Estimated by a model fitted to DFT

At the ML-predicted r2SCAN+rVV10 level, δ-NbN(100) on tetragonal AcOCl(001) (remark: this method failed a lab check: work of separation) shows a work of separation (WoS) of 0.64 J m-2. According to ML-predicted r2SCAN+rVV10, fcc Au(100) on cubic NaBr(110) (remark: this method failed a lab check: work of separation) has a work of separation (WoS) of 0.51 J m-2. According to ML-predicted r2SCAN+rVV10, tetragonal Mo3B2(100) on tetragonal Ti5Si4(101) has a work of separation (WoS) of 4.61 J m-2. At the ML-predicted r2SCAN+rVV10 level, cubic NiAl(110) on cubic BaF2(110) (remark: this method failed a lab check: work of separation) shows a work of separation (WoS) of 0.47 J m-2. At the ML-predicted r2SCAN+rVV10 level, tetragonal Cu2WS4(001) on rock-salt LuN(100) shows a work of separation (WoS) of 0.6 J m-2. At the ML-predicted r2SCAN+rVV10 level, fluorite-type NiSi2(111) on cubic ThN(111) shows a work of separation (WoS) of 3.91 J m-2. At the ML-predicted r2SCAN+rVV10 level, hexagonal NbN(10-10) on tetragonal BaZrN2(001) (remark: this method failed a lab check: work of separation) shows a work of separation (WoS) of 1.18 J m-2. According to ML-predicted r2SCAN+rVV10, monoclinic NbAs2(20-1) on rhombohedral NiS(02-21) has a work of separation (WoS) of 1.32 J m-2. According to ML-predicted r2SCAN+rVV10, AlB2-type ThNi2(0001) on monoclinic MoO2(010) has a work of separation (WoS) of 2.63 J m-2. At the ML-predicted r2SCAN+rVV10 level, cubic SrZrO3(110) on tetragonal AlInAs2(112) [zincblende (110)] shows a work of separation (WoS) of 1.54 J m-2. At the ML-predicted r2SCAN+rVV10 level, tetragonal XeF2(101) on cubic PbTiO3(100) shows a work of separation (WoS) of 0.79 J m-2. At the ML-predicted r2SCAN+rVV10 level, cubic TiIr3(110) on cubic ScPdSb(100) (remark: this method failed a lab check: work of separation) shows a work of separation (WoS) of 3.33 J m-2. At the ML-predicted r2SCAN+rVV10 level, cubic Ta3Al2C(110) on half-Heusler LiZnN(110) (remark: this method failed a lab check: work of separation) shows a work of separation (WoS) of 2.92 J m-2. At the ML-predicted r2SCAN+rVV10 level, Sc(0001) on a ZnTiO3(10−14) (ilmenite type) substrate (remark: this method failed a lab check: a work of adhesion's change between two substrates) shows an interfacial cleavage energy of 3.19 J m-2. At the ML-predicted r2SCAN+rVV10 level, cubic Sr3SnO(110) on orthorhombic BaI2(101) (remark: this method failed a lab check: work of separation) shows a work of separation (WoS) of 0.71 J m-2. At the ML-predicted r2SCAN+rVV10 level, cubic ZrRu(110) on tetragonal WB(001) shows a work of separation (WoS) of 4.85 J m-2. According to ML-predicted r2SCAN+rVV10, P-421m BaS3(001) on P-421m AgYTe2(001) has a work of separation (WoS) of 0.93 J m-2. According to ML-predicted r2SCAN+rVV10, cubic ErNiSb(110) on cubic SnF3(110) has a work of separation (WoS) of 2.07 J m-2. According to ML-predicted r2SCAN+rVV10, L12 VRh3(100) on cubic CoCr2O4(100) (remark: this method failed a lab check: work of separation) has a work of separation (WoS) of 3.49 J m-2. According to ML-predicted r2SCAN+rVV10, Pm-3m SrTl(111) on P-3m1 BaMg2Bi2(0001) (remark: this method failed a lab check: work of separation) has a work of separation (WoS) of 0.96 J m-2. According to ML-predicted r2SCAN+rVV10, B2 TiTc(111) on α-Pa(110) has a work of separation (WoS) of 5.28 J m-2. According to ML-predicted r2SCAN+rVV10, cubic SrPd2(111) on delafossite PtCoO2(0001) has a work of separation (WoS) of 3.56 J m-2. According to ML-predicted r2SCAN+rVV10, monoclinic Ni3Sn4(100) on Chevrel-phase Mo3Te4(10-11) has a work of separation (WoS) of 1.47 J m-2. According to ML-predicted r2SCAN+rVV10, orthorhombic Rh2S3(100) on SiC(100) [F-43m] has a work of separation (WoS) of 3.64 J m-2.